Estimated by a model fitted to DFT

| compound | symmetry | case | method | remark | result |
|---|---|---|---|---|---|
| zinc-blende SiGe | - | O_Si substitutional defect in the first coordination shell of an extra O atom between lattice sites, an ordered alloy | ML-estimated HSE06 | - | binding energy of the +2 complex 0.81 eV |
| zincite (ZnO) | - | complex of Hf substituting for Zn and Y on the Zn site | ML-predicted HSE06 | - | binding energy evaluated at mid-gap -0.83 eV |
| rutile TiO2 | - | F_int carrying total charge -1 | surrogate r2SCAN | - | rate-limiting migration barrier 0.71 eV |
| InGaZnO4 | P2/m | Al_Zn-S_O complex, an ordered alloy | estimated HSE06 | - | binding energy evaluated at the valence band's top -1.69 eV |
| cubic BAs | F-43m | nearest-neighbor pair of a H_i interstitial and a Cr atom at an interstitial site | ML-estimated HSE06 | - | stabilization energy of the pair in Cr_i(+1) + H_i(0) → Cr_i–H_i(+1) 0.98 eV |
| quartz-type GeO2 | - | Mg-on-Ge substitution immediately neighbouring the As-on-Ge substitution | estimated HSE06 | - | binding energy when E_F lies at the conduction band's bottom -0.08 eV |
| periclase (MgO) | - | Sc on Mg's site next to interstitial N | ML-estimated HSE06 | shallow levels aren't counted | charge transition level (+2/+1) below the conduction band minimum 4.89 eV |
| diamond cubic Si | - | In on a lattice site neighboring a vanadium interstitial | surrogate hybrid DFT (HSE06) | - | binding energy (isolated defects minus complex) for In<sub>Si</sub><sup>-</sup> + vanadium<sub>i</sub><sup>2+</sup> → (In<sub>Si</sub>-vanadium<sub>i</sub>)<sup>+</sup> 1.12 eV |
| zinc-blende GaAs | - | Ca_Ga-Ga_As complex | ML-predicted HSE06 | - | charge-conserving binding energy for Ca_Ga(-1) + Ga_As(0) → Ca_Ga–Ga_As(-1) 0.37 eV |
| rhombohedral LaAlO3 | - | H atom at an interstitial site beside a Ba_Al substitution | ML-HSE06 | shallow levels aren't counted | ε(0/-2) − E_V 4.45 eV |
| alpha-Al2O3 | - | Sr at a site normally held by Al in the first coordination shell of one F atom in an interstitial position | ML-HSE06 | - | pair binding energy for a Fermi level at mid-gap 0.29 eV |
| bixbyite In2O3 | - | Pd(i) with charge +4 | ML-predicted r2SCAN | - | kinetic barrier to long-range diffusion 1.73 eV |
| polar orthorhombic HfO2 | - | Co interstitial in charge state +2 | ML-estimated HSE06 | - | migration energy 2.84 eV |
| low quartz (SiO2) | - | P in place of one Si atom beside a Nb_Si substitution | ML-predicted HSE06 | shallow levels aren't counted | +2/+1 level relative to the VBM 3.37 eV |
| zinc-blende ZnSe | F-43m | Mo_Zn-Zr_Zn pair | surrogate HSE06 | - | binding energy (positive if they attract) (Mo_Zn(+1) + Zr_Zn(+2) → Mo_Zn–Zr_Zn(+3)) -0.47 eV |
| β-Ga2O3 | - | C at an interstitial site and a single O vacancy on neighbouring sites | ML-predicted HSE06 | - | association energy for v_O(0) + C_i(0) → v_O–C_i(0) 1.09 eV |